ML-r2SCAN gives MnPo$_2$S$_4$ [C2/m, no. 12] (T = 300 K) an isotopically pure κ$_{ph}$ of 1.6 W m-1 K-1. ML-HSE06 predicts that Sc$_{15}$GaP$_4$S$_{12}$ [P4$_2$/nmc, no. 137] has an estimated bandgap of 0.0 eV. ML-r2SCAN predicts that Ba$_3$Th$_2$Al$_2$NiO$_{12}$ [C2, no. 5] has a ΔE$_f$ of -3.1 eV per atom. ML-r2SCAN predicts that Sr$_{14}$La$_{10}$LuTa$_7$O$_{48}$ [I$\bar{4}$2m, no. 121] has a static dielectric constant of 27. ML-r2SCAN gives La$_2$RhSiB$_2$Co$_2$ [R3m, no. 160] a shear modulus μ of 57 GPa. ML-r2SCAN predicts that La$_3$Pt$_2$In$_3$ [R$\bar{3}$m, no. 166] has a shear modulus μ of 24 GPa. ML-r2SCAN gives the (10-2) surface of CuIn2Ge2N5 [P21] an E$_{vac}$ − E$_F$ of 4.9 eV. ML-r2SCAN+rVV10 with HSE06 band edges predicts that the Pd(110)/monolayer BiOBr contact (remark: this method failed a lab check) has an E$_c$ − E$_F$ at the interface of -0.2 eV. ML-r2SCAN predicts that YZn deposited on AlP(110) has an interface energy of -0.7 J/m². ML-r2SCAN gives Ti2Nb3Ta5Be8N22 [P-6m2] an estimated bandgap of 0.0 eV. ML-r2SCAN gives Li$_3$Mn$_2$Ni$_{10}$Ag$_3$Au$_2$(110) [P4/mmm, no. 123] a r²SCAN adsorption energy of H of -0.8 eV. ML-r2SCAN+rVV10 gives Ti$_2$O(0001) on top of MgAl$_2$O$_4$(111) (remark: this method failed a lab check) an ideal work of separation of 3.2 J/m². ML-r2SCAN predicts that a-Si21.9La11.1Y4.1O55.3N7.5 (remark: a learned potential made the glass) has an estimated energy gap including band tails of 3.8 eV. ML-r2SCAN+rVV10 gives NaMgInCl$_6$ [P$\bar{3}$1c, no. 163] a ΔE$_f$ of -1.9 eV per atom. ML-r2SCAN predicts that Hf$_2$Mg$_3$Cr$_3$Mo$_3$N$_{10}$ [Cm, no. 8] has a B$_0$ of 233 GPa. ML-HSE06 gives Bi2CdO4 [R-3m] an electronic dielectric constant of 4.8. ML-r2SCAN+rVV10 with HSE06 band edges gives an orthorhombic SrZrO$_3$(010)/InP(110) stack, lattice match 2 a band offset VBM(SrZrO$_3$) − VBM(InP) of -2.3 eV. ML-r2SCAN+rVV10 predicts that Zr$_2$Se(010) on top of hexagonal YSi$_2$(10$\bar{1}$1) (remark: this method failed a lab check) has an ideal work of separation of 2.4 J/m². ML-r2SCAN predicts that ZrNi$_6$Si$_4$ [P$\bar{6}$m2, no. 187] has an estimated bandgap of 0.0 eV. ML-r2SCANh gives MgZn$_3$S$_4$ [P$\bar{1}$, no. 2] (remark: without LO-TO splitting) a highest Γ-point phonon frequency of 376 cm⁻¹. ML-r2SCAN gives NaAlGeO$_4$ [P6$_3$/mmc, no. 194] (remark: without LO-TO splitting) a highest Γ-point phonon frequency of 908 cm⁻¹. ML-HSE06+SOC predicts that the AlGaN (31.25% Al)/In$_{0.125}$Al$_{0.5}$Ga$_{0.375}$N heterojunction, (0001) orientation, at the in-plane lattice constant of Al$_{0.1875}$Ga$_{0.8125}$N (remark: this method failed a lab check) has a band offset CBM(In$_{0.125}$Al$_{0.5}$Ga$_{0.375}$N) − CBM(Al$_{0.3125}$Ga$_{0.6875}$N) of -0.2 eV. ML-RPBE predicts that Ca$_2$UHfN$_4$(001) [P2/m, no. 10] has an E$_{ads}$ of OH (RPBE) of -1.8 eV. an ML model of the study of adsorption in HSE06+D4 (starting from r2SCAN's structures) gives Au$_2$SiP$_2$(111) [C2/m, no. 12] a S* adsorption energy ΔE$_{ads}$ (hybrid DFT, HSE06+D4) of -0.7 eV.